Learned estimates of DFT results (not simulated directly).

We ran ML-r2SCAN with HSE06 band edges on the TaSn₂/6H-SiC(0001) interface (remark: this method failed a lab check) and found that its electron barrier is 0.7 eV.